Calculated results with some random noise added

| Crystal | Symmetry | Case | Method | Remark | Result |
|---|---|---|---|---|---|
| AlN | P63mc | interstitial Zn diffusion, wurtzite, charge +2 | approximate r2SCAN | - | migration enthalpy (within the (0 0 1) plane) 0.58 eV |
| silicon | - | complex of one N atom in place of a host Si atom and substitutional N on the Si site at nearest-neighbour separation | approximate HSE06 | - | neutral complex dissociation energy 2.72 eV |
| cuprite Cu2O | - | Cl on O's site next to Mg on Cu's site | approximate HSE06 | Cl_O–Mg_Cu can rearrange into a lower defect; the host may rearrange around Cl_O(-1) | binding energy associated with Cl_O(-1) + Mg_Cu(0) → Cl_O–Mg_Cu(-1) 1.25 eV |
| wurtzite ZnO | P63mc | In atom occupying a Zn site next to Li in place of one Zn atom | approximate HSE06 | Li_Zn probably holds its hole too weakly here | pair binding energy (In_Zn(+1) + Li_Zn(-1) → In_Zn–Li_Zn(0)) 0.46 eV |
| Hf0.5Zr0.5O2 in hafnia's polar orthorhombic form, with Hf and Zr in alternate (001) planes | - | Ga_Hf-W_Hf complex | approximate HSE06 | a level of Ga_Hf–W_Hf may be missing | neutral complex dissociation energy 3.29 eV |
| monoclinic ZrO2 | - | La on interstitial sites, q = +3 | approximate HSE06 | - | migration energy (along [1 -1 0]) 2.02 eV |
| wurtzite GaN | - | Mn_Ga-Ga_i pair | approximate HSE06 | Mn_Ga–Ga_i(+1) has rearranged away from the named sites; Mn_Ga–Ga_i(0) has rearranged away from the named sites; at or just beyond a band edge in HSE06 | thermodynamic charge transition level (+1/0) from the valence band 2.32 eV |
| α-quartz SiO2 | P3221 | complex of a C_Si substitution and a S atom occupying an O site | approximate HSE06 | C_Si–S_O(-2) can rearrange into a lower defect; some electrons of C_Si–S_O(-2) may be the host's own; C_Si–S_O can rearrange into a lower defect; the host may rearrange around C_Si–S_O(-2) | transition level above valence band (-1/-2) 7.26 eV |
| AlAs | - | S(i) [-2], zinc-blende | approximate r2SCAN | - | migration enthalpy (in all three dimensions) 1.18 eV |
| rhombohedral LaAlO3 | - | nearest-neighbor pair of a vacancy on the O site and Ca at a La site | approximate HSE06 | - | +2/+1 level below the conduction band minimum 5.22 eV |
| β-Ga2O3 | - | nearest-neighbor pair of N replacing an O atom and Be replacing a Ga atom | approximate HSE06 | the host may rearrange around Be_Ga–N_O(+3) | binding energy (positive if they attract) (Be_Ga(0) + N_O(+3) → Be_Ga–N_O(+3)) 2.22 eV |
| hexagonal La2O3 | - | complex of an extra H atom between lattice sites and Ge occupying one La site at nearest-neighbour separation | approximate HSE06 | - | binding energy (positive if they attract) (Fermi level at the host's own trapped hole's level) 0.6 eV |